These calculated values have been blurred a little, so none is exact.

The approximate r2SCAN+rVV10 with HSE06 band edges prediction for the valence band offset E$_v$(ZrNBr) − E$_v$(SnSe$_2$) of a bilayer with SnSe$_2$ on top of ZrNBr (remark: this method failed a lab check: barrier for holes) is about -1.05 eV.
The entry for a bilayer with ZrSeS on top of ZrSSe (remark: this method failed a lab check: barrier for holes) records the approximate r2SCAN+rVV10 with HSE06 band edges valence band offset E$_v$(ZrSSe) − E$_v$(ZrSeS) as 0.1 eV.
The predicted valence band offset E$_v$(MoO$_3$) − E$_v$(In$_2$Se$_3$-oct) for In2Se3-oct on MoO3 (remark: unreliable, as it has next to no gap; this method failed a lab check: barrier for holes), using approximate r2SCAN+rVV10 with HSE06 band edges, is about -2.8 eV.
Our approximate r2SCAN+rVV10 with HSE06 band edges estimate of the valence band offset E$_v$(MoTeSe) − E$_v$(MoS$_2$) for a bilayer with MoS$_2$ on top of MoTeSe (remark: this method failed a lab check: barrier for holes) is 0.28 eV.
The short answer is that the approximate r2SCAN+rVV10 with HSE06 band edges valence band offset E$_v$(ZrNI) − E$_v$(GaS) for a bilayer with GaS on top of ZrNI (remark: this method failed a lab check: barrier for holes) is about 1.3 eV.
Going by approximate r2SCAN+rVV10 with HSE06 band edges, the valence band offset E$_v$(In$_2$Se$_3$-tet) − E$_v$(Bi$_2$Te$_2$Se) for a bilayer with Bi$_2$Te$_2$Se on top of In2Se3-tet (remark: this method failed a lab check: barrier for holes) should be 0.4 eV.
We report the approximate r2SCAN+rVV10 with HSE06 band edges valence band offset E$_v$(PdS$_2$) − E$_v$(PtSTe) for a bilayer with PtSTe on top of PdS$_2$ (remark: this method failed a lab check: barrier for holes) as about -1.18 eV.
Note that the approximate r2SCAN+rVV10 with HSE06 band edges valence band offset E$_v$(SnS) − E$_v$(WSeS) for a bilayer with WSeS on top of SnS (remark: this method failed a lab check: barrier for holes) is about 0.8 eV.
With approximate r2SCAN+rVV10 with HSE06 band edges, the valence band offset E$_v$(MoTe$_2$) − E$_v$(PtSe$_2$) for a bilayer with PtSe$_2$ on top of MoTe$_2$ (remark: this method failed a lab check: barrier for holes) is 0.89 eV.
The valence band offset E$_v$(phosphorene) − E$_v$(PbI$_2$) that approximate r2SCAN+rVV10 with HSE06 band edges assigns to PbI2 on phosphorene (remark: this method failed a lab check: barrier for holes) is about 1.54 eV.
Within approximate r2SCAN+rVV10 with HSE06 band edges, the valence band offset E$_v$(HfNBr) − E$_v$(WTeSe) for a bilayer with WTeSe on top of HfNBr (remark: this method failed a lab check: barrier for holes) comes to -1.4 eV.
For LaOCl on ScOBr (remark: this method failed a lab check: barrier for holes), we find the approximate r2SCAN+rVV10 with HSE06 band edges valence band offset E$_v$(ScOBr) − E$_v$(LaOCl) to be about -0.55 eV.
The valence band offset E$_v$(In$_2$Se$_3$-tet) − E$_v$(LaOCl) that approximate r2SCAN+rVV10 with HSE06 band edges assigns to a bilayer with LaOCl on top of In2Se3-tet (remark: this method failed a lab check: barrier for holes) is 2.46 eV.
For a bilayer with Mo$_{0.75}$W$_{0.25}$Se$_2$ on top of WTeSe (remark: this method failed a lab check: barrier for holes), we find the approximate r2SCAN+rVV10 with HSE06 band edges valence band offset E$_v$(WTeSe) − E$_v$(Mo$_{0.75}$W$_{0.25}$Se$_2$) to be about -0.09 eV.
The table lists the approximate r2SCAN+rVV10 with HSE06 band edges valence band offset E$_v$(ZrNBr) − E$_v$(PbI$_2$) for a bilayer with PbI$_2$ on top of ZrNBr (remark: this method failed a lab check: barrier for holes) as -0.1 eV.
